Estimates for ideal, clean interfaces

tetragonal Nb5Te4(110) on top of trigonal SrMg2Bi2(10-11)
functional: ML-estimated r²SCAN+rVV10
remark: this method failed a lab check: work of separation
work of separation: 0.4 J m⁻²

W2B(101) (CuAl2 structure) covered by Pt(111)
functional: ML-estimated r²SCAN+rVV10
remark: this method has passed no lab check, and failed one on pairs that react
work of separation: 5.2 J m⁻²

Fm-3m Pt(110) on Pnnm CaBr2(010)
functional: ML-estimated r²SCAN+rVV10
remark: this method failed a lab check: work of separation
work of separation: 0.9 J m⁻²

Al-terminated Ta2AlC(0001) (211 MAX structure) covered by Pb(001)
functional: ML-estimated r²SCAN+rVV10
remark: this method has passed no lab check, and failed one on pairs that react
work of separation: 1.5 J m⁻²

Nb(110) on MoC(10−10) (tungsten carbide structure)
functional: ML-estimated r²SCAN+rVV10
remark: this method has passed no lab check, and failed one on pairs that react
work of separation: 6 J m⁻²

cubic LaSb(100) on top of monoclinic HfS3(001)
functional: ML-estimated r²SCAN+rVV10
remark: this method failed a lab check: work of separation
work of separation: 0.5 J m⁻²

hexagonal Sr(0001) on top of hexagonal BN(0001)
functional: ML-estimated r²SCAN+rVV10
remark: this method failed a lab check: work of separation
work of separation: 0.4 J m⁻²

trigonal Ta2C(0001) on top of cubic Nb3Sn(110)
functional: ML-estimated r²SCAN+rVV10
work of separation: 4.7 J m⁻²

tetragonal Hf2Si(001) on top of tetragonal Ti4O5(001)
functional: ML-estimated r²SCAN+rVV10
work of separation: 3.3 J m⁻²

P4/mmm MnIr(112) on Pm-3m TlCl(100)
functional: ML-estimated r²SCAN+rVV10
remark: this method failed a lab check: work of separation
work of separation: 0.8 J m⁻²

cubic KCl(100) on top of half-Heusler LiAlGe(110)
functional: ML-estimated r²SCAN+rVV10
work of separation: 0.3 J m⁻²

cubic ScAs(100) on top of cubic LiCl(100)
functional: ML-estimated r²SCAN+rVV10
remark: this method failed a lab check: work of separation
work of separation: 0.3 J m⁻²

rhombohedral GeTe(11-20) on top of cubic PbSe(100)
functional: ML-estimated r²SCAN+rVV10
work of separation: 0.4 J m⁻²

I4/mmm TaNi2(001) on R-3m Sb(0001)
functional: ML-estimated r²SCAN+rVV10
work of separation: 1.9 J m⁻²

hexagonal Ti5Si3(10-10) on top of rhombohedral MgTiO3(10-14)
functional: ML-estimated r²SCAN+rVV10
remark: this method failed a lab check: work of separation
work of separation: 2.7 J m⁻²

tetragonal HfSiS(001) on top of tetragonal TiAl3(101)
functional: ML-estimated r²SCAN+rVV10
work of separation: 1.4 J m⁻²

CaCu5-type ThIr5(10-10) on top of orthorhombic NiSi(011)
functional: ML-estimated r²SCAN+rVV10
work of separation: 4.5 J m⁻²

hexagonal TiB2(10-11) on top of hexagonal Mg(10-11)
functional: ML-estimated r²SCAN+rVV10
work of separation: 2.2 J m⁻²

monoclinic Gd3BiO3(20-1) on top of cubic Si(111)
functional: ML-estimated r²SCAN+rVV10
work of separation: 2.4 J m⁻²

C15 ScNi2(110) on top of tetragonal PbTiO3(100)
functional: ML-estimated r²SCAN+rVV10
remark: this method failed a lab check: work of separation
work of separation: 2.9 J m⁻²

P63/mmc PdTe(0001) on I4/mcm Nb5Ge3(110)
functional: ML-estimated r²SCAN+rVV10
work of separation: 3.3 J m⁻²

cubic Ir(110) on top of hexagonal Sc2O2S(0001)
functional: ML-estimated r²SCAN+rVV10
remark: this method failed a lab check: work of separation
work of separation: 1.5 J m⁻²

monoclinic InTaO4(11-1) on top of cubic MgTe2(100)
functional: ML-estimated r²SCAN+rVV10
work of separation: 0.8 J m⁻²

α-AlAsO4(0001) on top of hexagonal WSe2(0001)
functional: ML-estimated r²SCAN+rVV10
work of separation: 0.3 J m⁻²